Calculated results with some random noise added

Task: estimate the approximate HSE06 result for the germanium–gallium complex (Ge$_{Zr}$–Ga$_{Zr}$) in monoclinic zirconia (remark: the host may rearrange around Ga_Zr–Ge_Zr(+1); the host may rearrange around Ga_Zr–Ge_Zr(+2)).
Answer: (+2/+1) level relative to the valence band maximum 0.75 eV

Task: estimate the approximate HSE06 result for Pt on Si's site next to S on Si's site in diamond cubic Si (Fd-3m).
Answer: complex binding energy (Pt$_{Si}$′ + S$_{Si}^{×}$ + e⁻ ⇌ (Pt$_{Si}$–S$_{Si}$)′′, positive if bound) 1.8 eV

Task: estimate the approximate HSE06 result for F on O's site next to a vacancy of Zr in ZrSiO4 (I41/amd) (remark: the host may rearrange around F_O–v_Zr(+1); the host may rearrange around v_Zr(0)).
Answer: complex binding energy (F$_{O}^{•}$ + V$_{Zr}^{×}$ ⇌ (F$_{O}$–V$_{Zr}$)$^{•}$, positive if bound) 1.49 eV

Task: estimate the approximate HSE06 result for Li migration by the interstitial mechanism in Sc2O3 (Ia-3) (bixbyite, charge +1).
Answer: 3D migration barrier 0.64 eV

Task: estimate the approximate r²SCAN result for migration of the antimony interstitial in zinc oxide (q = +3) (remark: In r2SCAN a form with the displaced host atom further from the guest, or the host further rearranged, lies up to 0.3 eV below the lowest compact form).
Answer: migration barrier in the (0 0 1) plane 0.73 eV

Q: What does approximate HSE06 give for an oxygen divacancy (V$_{O}$–V$_{O}$) in ordered Hf$_{0.5}$Zr$_{0.5}$O$_2$ (Pc) (an ordered alloy)?
A: The complex binding energy (neutral defects, positive if bound) is -0.13 eV.

Q: What does approximate HSE06 give for the lutetium–calcium complex (Lu$_{Hf}$–Ca$_{Hf}$) in baddeleyite-type hafnium oxide (remark: the host may rearrange around Ca_Hf–Lu_Hf(0); the host may rearrange around Ca_Hf–Lu_Hf(-1))?
A: The (0/-1) level relative to the valence band maximum is 0.36 eV.

Q: What does approximate HSE06 give for Al on C's site next to O on C's site in C (Fd-3m)?
A: The complex binding energy (Al$_{C}^{×}$ + O$_{C}^{•}$ ⇌ (Al$_{C}$–O$_{C}$)$^{•}$, positive if bound) is 4.54 eV.

Q: What does approximate r²SCAN give for migration of the gallium interstitial in zinc selenide (q = +1)?
A: The 3D migration barrier is 1.18 eV.

Q: What does approximate HSE06 give for the vacancy–silicon complex (V$_{Ga}$–Si$_{Ga}$) in monoclinic gallium oxide (remark: Si_Ga–v_Ga(+2) can rearrange into a lower defect; the host may rearrange around Si_Ga–v_Ga(+2); Si_Ga–v_Ga can rearrange into a lower defect; v_Ga(+1) can rearrange into a lower defect; the host may rearrange around v_Ga(+1); v_Ga can rearrange into a lower defect)?
A: The complex binding energy (Si$_{Ga}^{•}$ + V$_{Ga}^{•}$ ⇌ (Si$_{Ga}$–V$_{Ga}$)$^{••}$, positive if bound) is -0.45 eV.

Q: What does approximate HSE06 give for the oxygen–hafnium complex (O$_{N}$–Hf$_{Al}$) in aluminum nitride?
A: The complex binding energy (neutral defects, positive if bound) is 1.76 eV.

Q: What does approximate HSE06 give for the indium–indium complex (In$_{Ga}$–In$_{Ga}$) in gallium nitride?
A: The complex binding energy (neutral defects, positive if bound) is 0.04 eV.

Q: What does approximate HSE06 give for a vacancy of Al next to a vacancy of O in rhombohedral LaAlO3 (R-3c)?
A: The complex binding energy (V$_{Al}$′′′ + V$_{O}^{••}$ ⇌ (V$_{Al}$–V$_{O}$)′, positive if bound) is 1.67 eV.

Task: estimate the approximate HSE06 result for the fluorine–fluorine complex (F$_{i}$–F$_{i}$) in fluorite calcium fluoride.
Answer: (+1/0) level relative to the valence band maximum 1.02 eV

Q: What does approximate HSE06 give for the vacancy–chlorine complex (V$_{W}$–Cl$_{S}$) in tungstenite (tungsten disulfide) (P6$_3$/mmc)?
A: The complex binding energy (neutral defects, positive if bound) is 2.29 eV.

Q: What does approximate HSE06 give for the silicon–nitrogen complex (Si$_{La}$–N$_{O}$) in hexagonal lanthanum oxide?
A: The complex binding energy (Fermi energy at mid-gap, positive if bound) is 0.76 eV.

Task: estimate the approximate HSE06 result for migration of the cobalt interstitial in yttrium fluoride (Pnma) (orthorhombic, q = 0, unpaired electrons: 1).
Answer: E$_m$ along [0 1 0] 0.05 eV

Task: estimate the approximate HSE06 result for the phosphorus–phosphorus complex (P$_{Si}$–P$_{Si}$) in 4H-silicon carbide.
Answer: (+1/0) level relative to the valence band maximum 2.95 eV

Q: What does approximate HSE06 give for a silicon–oxygen divacancy (V$_{Si}$–V$_{O}$) in alpha-quartz silica (remark: v_O–v_Si(-2) may not be converged)?
A: The (-1/-2) level relative to the valence band maximum is 3.65 eV.

Q: What does approximate r²SCAN give for Ge migration by the interstitial mechanism in BeO (P63mc) (wurtzite, charge +4) (remark: In r2SCAN another form that isn't compact lies up to 0.2 eV below the one that the barrier counts from)?
A: The 3D migration barrier is 3.27 eV.

Task: estimate the approximate HSE06 result for a germanium vacancy (V$_{Ge}$) in rutile germanium dioxide (P4$_2$/mnm) (remark: v_Ge can rearrange into a lower defect).
Answer: (-2/-3) level relative to the valence band maximum 2.41 eV

Task: estimate the approximate r²SCAN result for migration of the copper interstitial in strontium titanate (I4/mcm) (tetragonal, q = +2, unpaired electrons: 1).
Answer: 3D migration barrier 1.84 eV

Task: estimate the approximate HSE06 result for the oxygen–zirconium complex (O$_{i}$–Zr$_{Y}$) in bixbyite yttrium oxide.
Answer: complex binding energy (Fermi energy at the conduction band edge, positive if bound) -0.34 eV

Task: estimate the approximate HSE06 result for the lithium–aluminum complex (Li$_{Mg}$–Al$_{Mg}$) in magnesium oxide.
Answer: complex binding energy (Al$_{Mg}^{•}$ + Li$_{Mg}$′ ⇌ (Al$_{Mg}$–Li$_{Mg}$)$^{×}$, positive if bound) 0.52 eV

Task: estimate the approximate r²SCAN result for diffusion of tungsten-site platinum via tungsten vacancies in tungsten.
Answer: 3D migration barrier 2.2 eV

Task: estimate the approximate HSE06 result for the titanium–phosphorus complex (Ti$_{Hf}$–P$_{Si}$) in zircon-type hafnium silicate.
Answer: complex binding energy (P$_{Si}^{•}$ + Ti$_{Hf}^{×}$ ⇌ (P$_{Si}$–Ti$_{Hf}$)$^{•}$, positive if bound) -0.13 eV

Q: What does approximate HSE06 give for the tungsten–chlorine complex (W$_{Mo}$–Cl$_{S}$) in 2H-molybdenum disulfide?
A: The complex binding energy (Cl$_{S}^{•}$ + W$_{Mo}^{×}$ ⇌ (Cl$_{S}$–W$_{Mo}$)$^{•}$, positive if bound) is -0.05 eV.

Q: What does approximate HSE06 give for the hydrogen–hydrogen complex (H$_{i}$–H$_{i}$) in cuprite (cuprous oxide)?
A: The complex binding energy (H$_{i}^{×}$ + H$_{i}^{•}$ ⇌ (H$_{i}$–H$_{i}$)$^{•}$, positive if bound) is 0.35 eV.

Task: estimate the approximate HSE06 result for the vacancy–niobium complex (V$_{W}$–Nb$_{W}$) in 2H-tungsten diselenide.
Answer: complex binding energy (Nb$_{W}$′ + V$_{W}$′′ ⇌ (Nb$_{W}$–V$_{W}$)′′′, positive if bound) -0.44 eV

Task: estimate the approximate HSE06 result for the vacancy–hafnium complex (V$_{N}$–Hf$_{Si}$) in beta-silicon nitride.
Answer: complex binding energy (Hf$_{Si}^{×}$ + V$_{N}^{×}$ ⇌ (Hf$_{Si}$–V$_{N}$)$^{×}$, positive if bound) 2.06 eV

Task: estimate the approximate HSE06 result for the hydrogen–silicon complex (H$_{i}$–Si$_{B}$) in boron nitride (F$\bar{4}$3m).
Answer: complex binding energy (Fermi energy at mid-gap, positive if bound) 0.41 eV

Task: estimate the approximate HSE06 result for N on O's site next to N on O's site in Si2N2O (Cmc21).
Answer: complex binding energy (N$_{O}$′ + N$_{O}$′ ⇌ (N$_{O}$–N$_{O}$)′′, positive if bound) -0.57 eV